tetragonal Cu1 Ir4 La2 Sn3 (No. 115), neutral V(Ir), Ir-rich by ML-r2SCAN meta-GGA → formation energy 0.56 eV
tetragonal Cr1 Nb1 O6 Pt1 (No. 102) by ML-r2SCAN meta-GGA → shear modulus 95 GPa
Cs2Te2S (Cc), at 300 K by ML-r²SCAN+rVV10 → isotopically pure lattice thermal conductivity 0.38 W/(m K)
triclinic Fe1 H1 O5 S1 (No. 2), at 300 K by ML-r²SCAN+U → isotopically pure lattice thermal conductivity 3.9 W/(m K)
orthorhombic GeS(001) contacted by orthorhombic Pd3B(010) by ML-r²SCAN+rVV10 with HSE06 band edges (remark: this method failed a lab check) → electron barrier 1.11 eV
Ti2Ru3Si (P-1) by ML-r2SCAN meta-GGA → shear modulus 117 GPa
Y2S3 (C2/m), Mn on Y's site by ML-r²SCAN with HSE06 band edges (remark: further charges may be stable) → transition level above valence band (+1/0) 0.67 eV
tetragonal Ge1 Hf2 O8 Si1 (No. 82) by ML-r2SCAN meta-GGA → hole mass 3.8 m_e
TiSi contact to AlGaSb2(001) by ML-r2SCAN meta-GGA → interface energy 1.17 J/m²
Sc3RuC4 contact to In2AsP(001) by ML-r²SCAN with HSE06 band edges (remark: this method failed a lab check) → electron barrier -0.27 eV
tetragonal Ca2 In7 Te1 (No. 115), (111) surface by ML-r2SCAN meta-GGA → surface energy 0.42 J/m²
triclinic As2 Ca1 O7 Sn1 (No. 2) by ML-HSE06 hybrid DFT → predicted band gap 4.26 eV
F-43m BP(110) on Fd-3m MgAl2O4(110) by ML-r²SCAN+rVV10 (remark: this method failed a lab check) → work of separation 1.51 J/m²
monolayer SnO on NiAl(110) by ML-r²SCAN+rVV10 → unrelaxed work of separation 1.15 J/m²
trigonal ordered ZnSe0.5Te0.5 (No. 156), (11-20) surface, from the bulk band edges by ML-HSE06 hybrid DFT → ionization energy 5.58 eV
monoclinic La2 O3 P2 S1 Sr3 (No. 10) by ML-r²SCAN+rVV10 → bulk modulus 67 GPa
amorphous SiO2–HfO2 dielectric stack incorporating a layer of Tl–Ti–O with cation fractions of 75% Tl and 25% Ti by ML-r2SCAN meta-GGA (remark: a learned potential made the glass; this method failed a lab check; the HfO2 is largely crystalline) → threshold shift -0.995 V
interface of CaZrxSn1−xO3 (x = 0.25) with YLuO3, pseudomorphic on Sr0.5Pb0.5Zr0.25Ti0.75O3(001) by an ML model of a dielectric-dependent hybrid + SOC (remark: this method failed a lab check) → hole barrier from the first layer into the second -1.28 eV
tetragonal ZnSiAs2(101) contacted by cubic AcH2(110) by ML-r²SCAN+rVV10 with HSE06 band edges (remark: this method failed a lab check) → electron barrier 0.70 eV
cubic Ir1 Pt1 Sb2 Zn6 (No. 215) by ML-r2SCAN meta-GGA → formation energy -0.23 eV per atom
Rb4Te2Se3S (P1), (-111) surface by ML-r²SCAN+rVV10 → surface energy 0.30 J/m²
hexagonal Ga1 Mn3 Zn2 (No. 191), (10-11) surface by ML-r2SCAN meta-GGA → work function 4.16 eV
tetragonal Ge3 Hf2 La15 S15 (No. 87), (101) surface by ML-DFT (PBEsol) → work function 2.51 eV
GeO2N (P2/m) by ML-HSE06 hybrid DFT → formation energy -1.10 eV per atom